Estimates, from a fitted model

# ML-estimated thermal conductivity k [W/(m K)]; ML-estimated compression modulus [GPa]; ML-estimated formation enthalpy [eV/atom]
Mg2Ge0.3Si0.7 is 3.99 54 -0.28
Na3Hg2Br3Cl4 is 0.444 18.9 -1.32
Mg(BaP)2 is 1.22 39.8 -1.16
KLuCr2As2O13 is 2.49 44.5 -1.99
Li4.37Ga0.89Sn0.144Ge0.096Se4 is 1.98 33.6 -1.19
Zn3Al2Ge3O12 is 4.11 172 -2.36
K3Nd2SnN5O14 is 1.11 39.9 -1.42
NaFe0.93Ni0.07O2 is 6.2 97 -1.80
GaHSe2 is 3.70 33.0 -0.52
Ge0.977Sn0.03Se2 is 2.02 19.1 -0.34
Zr0.86La0.14O1.926 is 2.50 171 -3.78
Cu3SnP7 is 3.26 79 -0.16
SiNiO3 is 7.1 141 -2.38
Ba3O7Ru2 is 2.32 130 -2.26
Bi0.99Sc0.01VO4 is 1.98 87 -1.96
NbSb2Se8 is 0.86 22.4 -0.37
MgTa4O8 is 3.78 200 -2.82
ZrH2TeO6 is 4.03 108 -1.91
ZnRe3GeAs9 is 3.65 124 -0.20
RbAg5Te3 is 0.193 34.6 -0.34
Nd13Nb3O27 is 1.09 130 -3.60
GdMg4B3O10 is 3.36 139 -3.12
Tl2Cd3Se4 is 0.65 30.2 -0.56
Ca0.77Cd0.23O is 6.9 120 -2.85
RbNa2I3 is 0.93 13.8 -1.56
LiAl(WO4)2 is 2.80 136 -2.52
Mg2Ge0.14Si0.86 is 4.39 55 -0.25
Ca5Ga2Sb6 is 1.38 43.9 -0.85
KSrAl3F12 is 2.19 62 -3.90
NbCuSn is 7.7 125 -0.16
Hg0.9Zn0.1Te is 0.94 44.1 -0.19
Ba4Ti3Si2Ag16S22 is 0.265 47.5 -0.89